ML-RPBE predicts that the (101̄0) face of Fe₃Ni [P6₃/mmc, hexagonal] has an adsorption energy of OOH by RPBE of 3.03 eV. ML-r2SCAN meta-GGA gives the (116) face of Np₃Co₄Ge₇ [I4/mmm, tetragonal] an adsorption energy of O by r2SCAN of -1.70 eV. ML-RPBE predicts that the (212) face of ordered InSb₀.₂₅As₀.₅P₀.₂₅ [P4̄2m, tetragonal] has an adsorption energy of N by RPBE of 1.36 eV. an ML model of the study of adsorption in HSE06+D4 (starting from r2SCAN's structures) predicts that the (21-34) surface of Hf2Si [R-3] has an adsorption energy of S by HSE06+D4 of -3.71 eV. an ML model of the study of adsorption in HSE06 (starting from r2SCAN's structures) gives the (101) face of Ho₂Au [Pnma, orthorhombic] an adsorption energy of O by HSE06 of -3.61 eV. ML-RPBE predicts that the (001) face of Mg₅SiTe₄ [I4/m, tetragonal] has an adsorption energy of OH by RPBE of -0.59 eV. an ML model of the study of adsorption in HSE06+D4 (starting from r2SCAN's structures) gives the (100) face of Na₄NiSeO₆ [C2, monoclinic] an adsorption energy of OH by HSE06+D4 of 0.89 eV. ML-RPBE predicts that the (010) face of Zr₂Zn₃In [Fmmm, orthorhombic] has an adsorption energy of CO by RPBE of -1.91 eV. ML-RPBE predicts that the (001) surface of Ca9Y10Hf3Zr3 [P4/nmm] has an adsorption energy of H by RPBE of -0.59 eV. ML-RPBE gives the (210) face of NbAuGe [Pnma, orthorhombic] an adsorption energy of H by RPBE of -0.20 eV. ML-RPBE predicts that the (210) face of ordered Cu₂Si₀.₅Sn₀.₅ [Pnma, orthorhombic] has an adsorption energy of O by RPBE of -0.24 eV. ML-RPBE predicts that the (110) face of Cd₃Sb [Pm3̄n, cubic] has an adsorption energy of O by RPBE of 1.02 eV. ML-r2SCAN meta-GGA gives the (102) surface of CuBe2GaTe4 [I-42m] an adsorption energy of C by r2SCAN of 4.37 eV. ML-RPBE gives the (110) face of LaAu₂ [I4/mmm, tetragonal] an adsorption energy of O by RPBE of 0.11 eV. ML-RPBE gives the (100) face of Y₂Ga₂SnSiO [C2/m, monoclinic] an adsorption energy of S by RPBE of -1.34 eV. ML-RPBE gives the (010) face of Au₂ZnGeSe₃S [Cm, monoclinic] an adsorption energy of OH by RPBE of 0.63 eV.